Values estimated by a neural network for materials that may not exist (not simulated directly).

ML-r2SCANh predicts that GaBeAgTe3 [Cm] has an estimated Eg^dir of 1.48 eV.